Predictions of a model fitted to DFT for known or invented materials:

compound & space group & case & functional & surface energy γ [J/m2] \\
\hline
PdPt3 & Pmmn & (001) surface & ML-r²SCAN & 1.7 \\
antiperovskite TlTi$_{3}$N & - & (110) face & ML-r2SCAN+rVV10 & 2.3 \\
Ca1 Pd1 Sr1 & No. 11 & (10$\bar{1}$) surface plane & ML-r²SCAN & 0.5 \\
Be4 Pu1 Se6 & No. 9 & (010) surface plane & ML-r2SCAN+rVV10 & 0.6 \\
Al15 Co8 La6 & No. 225 & (210) surface plane & ML-r²SCAN & 1.4 \\
In2 N4 Sn1 Sr1 & No. 31 & (100) surface plane & ML-r2SCAN+rVV10 & 1.3 \\
Ag2 Se3 Si1 & No. 9 & (111) surface plane & ML-r²SCAN & 0.3 \\
Bi13 Na1 Sc26 & No. 139 & (112) surface plane & ML-r2SCAN+rVV10 & 1.1 \\
ZnMnGeO4 & P4322 & (103) surface & ML-r2SCAN+U & 1.3 \\
BaAlTaO5 & C2/c & (010) surface & ML-r²SCAN & 1.0 \\
H3 Li1 O6 Sn2 & No. 8 & (010) surface plane & ML-r2SCAN+rVV10 & 1.5 \\
Ag1 Au1 S6 Zn1 & No. 58 & (010) surface plane & ML-r2SCAN+rVV10 & 0.3 \\